Q: What does ML-r2SCAN+rVV10 give for cubic Mo(110) on a cubic BaZrO₃(100) substrate (remark: this method failed a lab check)?
A: The work of separation W_sep is 1.74 J m-2.

Task: estimate the ML-DFT (r2SCAN) result for Th₁₀BCS₈ [#87].
Answer: bulk modulus K 114 GPa

Task: estimate the ML-r2SCAN+rVV10 result for non-crystalline Sn₀.₅₇W₀.₂₅Ga₀.₁₈Ox (remark: a learned potential made the glass).
Answer: dens. 6.33 g/cm^3

Task: estimate the ML-DFT (r2SCAN) result for non-crystalline Se₀.₄₆Zr₀.₂₈Te₀.₁₆W₀.₁ (remark: a learned potential made the glass).
Answer: ε(0) 20.1

Task: estimate the ML-DFT (r2SCAN) result for a (111) slab of MnRu₃ intermetallic [#221].
Answer: surface energy 2.29 J m-2

Q: What does ML-r2SCAN, without spin-orbit coupling, over all directions give for Ba₃GeO₅ [#140]?
A: The electron effective mass m* is 0.50 m₀.

Q: What does ML-r2SCAN+rVV10 give for a (101) slab of C₂₄H₃₀O₁₈P₆Tb₂ [#2] (from the bulk band edges) (remark: 4f levels left out)?
A: The valence band maximum below the vacuum level is 6.75 eV.

Task: estimate the ML-DFT (r2SCAN) result for an AlIn/amorphous ZrO₂ gate stack (remark: a learned potential made the glass; this method failed a lab check).
Answer: effective work function (EWF) 3.71 eV

Q: What does ML-r2SCAN with HSE06 band edges give for Re₃B on GaAs(110) (remark: this method failed a lab check)?
A: The φBn is 0.41 eV.

Q: What does ML-DFT (r2SCAN) give for CuZn₂NaP₂O₁₀ [#63] (at T = 300 K)?
A: The kL (no isotope scattering) is 2.26 W m⁻¹ K⁻¹.

Q: What does ML-r2SCAN with HSE06's shift give for non-crystalline Ta₀.₈₆Si₀.₁Ti₀.₀₄Ox (remark: a learned potential made the glass; this method failed a lab check)?
A: The predicted optical band gap (Tauc) is 4.67 eV.

Task: estimate the ML-DFT (PBEsol) result for Nb₅CuGa₃ intermetallic [#193].
Answer: bulk modulus K 178 GPa

Task: estimate the ML-r2SCAN with hybrid band edges result for an amorphous Si₀.₉In₀.₁O₁.₉₅/4H-SiC stack (remark: a learned potential made the glass; this method failed a lab check).
Answer: conduction-band offset ΔEc (insulator minus the semiconductor) 1.57 eV

Q: What does ML-r2SCAN+rVV10 give for orthorhombic Co₂Si(001) on a BiSCl(001) (P4/nmm) substrate (remark: this method failed a lab check)?
A: The work of separation W_sep is 0.78 J m-2.

Q: What does ML-hybrid DFT (HSE06) give for sodium zinc plutonium oxide (Na₂ZnPu₃O₁₂) [#166]?
A: The predicted band gap is 2.50 eV.

Q: What does ML-r2SCAN+U give for Co₅Ba₅O₁₃Cl [#12]?
A: The modulus of elasticity in shear is 37.5 GPa.